compound & space group & functional & band gap E$_{g}$ neglecting spin-orbit coupling (r2SCAN) [eV] \\
\hline
Cs2PS5 & P-1 & ML-r2SCAN & 2.53 \\
Sr$_{6}$TiO$_{8}$ & Fm$\bar{3}$m & ML-r2SCAN & 3.49 \\
AlTcH$_{2}$Cl$_{6}$ & Cmcm & ML-r2SCAN & 1.57 \\
LiS$_{2}$ & I$\bar{4}$2d & ML-r2SCAN & 2.20 \\
Ca$_{3}$HfTi$_{2}$N$_{6}$ & C2/m & ML-r2SCAN & 0.54 \\
Sr$_{3}$PdSb$_{2}$ & Pnma & ML-r2SCAN & 0.36 \\
Ba3Al4NiH16I4 & R3 & ML-r2SCAN & 2.52 \\
Ag$_{2}$SOF$_{4}$ & Cmcm & ML-r2SCAN & 2.75 \\
Cs2Pd(OH)6 & P-1 & ML-r2SCAN & 2.43 \\
Ca2BAs2F & Pnma & ML-r2SCAN & 1.28 \\
Ca$_{2}$LaTaN$_{4}$ & Pmn2$_{1}$ & ML-r2SCAN & 2.52 \\
ZnIn$_{7}$PSe$_{9}$O & R3m & ML-r2SCAN & 0.49 \\
Ca$_{6}$MgO$_{7}$ & R$\bar{3}$m & ML-r2SCAN & 4.55 \\
SnRaF4 & P4/nmm, tetragonal & ML-r2SCAN & 3.84 \\
K$_{2}$(OH)Br & P2$_{1}$/m & ML-r2SCAN & 4.40 \\
CsKNaH$_{3}$ & P2$_{1}$/m & ML-r2SCAN & 3.29 \\
YAl$_{3}$Ga$_{2}$Ag$_{4}$Te$_{11}$ & P4$_{2}$/m & ML-r2SCAN & 1.30 \\
CsNaZnH$_{4}$ & P2$_{1}$/m & ML-r2SCAN & 4.32 \\
Ag3In(PO4)2 & P21/c & ML-r2SCAN & 1.81 \\
Sr$_{3}$AsBO$_{3}$ & P6$_{3}$/mmc & ML-r2SCAN & 2.48 \\
Rb$_{2}$KLaF$_{6}$ & P2$_{1}$/c & ML-r2SCAN & 7.22 \\
RbSb2Se3 & Cmce & ML-r2SCAN & 0.84 \\
KAlH$_{4}$ & P2$_{1}$/c & ML-r2SCAN & 5.38 \\
CaMgH4 & Cmcm & ML-r2SCAN & 2.92 \\
CuAsSe$_{4}$ & P$\bar{1}$ & ML-r2SCAN & 0.51 \\
Se7H7NO6Zn & C2/c & ML-r2SCAN & 2.68 \\
MgSnRuO5 & C2/c & ML-r2SCAN & 0.68 \\
BrNClO2F & P21 & ML-r2SCAN & 2.18 \\
Sr$_{2}$(SeO$_{3}$)F$_{2}$ & Pnma & ML-r2SCAN & 5.33 \\
Cs2CaYbSb2 & P-4m2 & ML-r2SCAN & 0.36 \\
CsTlBeBr$_{4}$ & P2$_{1}$/m & ML-r2SCAN & 4.39 \\
Na$_{3}$CrN$_{3}$ & Cc & ML-r2SCAN & 1.31 \\